Estimated by a model fitted to DFT

At the surrogate r2SCAN+rVV10 level, Fm-3m Co2FeSi(111) on P-3m1 HfTe2(0001) shows an interface separation energy of 1.75 J/m².
According to surrogate r2SCAN+rVV10, P6/mmm SrPd5(10-10) on P63/mmc Ta2AlC(0001) has an interface separation energy of 5 J/m².
According to surrogate r2SCAN+rVV10, RuAl(111) [Pm-3m]/Nb<sub>3</sub>Au(111) [Pm-3n] has an interface separation energy of 6.37 J/m².
According to surrogate r2SCAN+rVV10, Fm-3m Co2FeAl(110) on Pmc21 ScAlN2(010) [wurtzite (10-10)] (remark: this method failed a lab check: work of separation) has an interface separation energy of 1.8 J/m².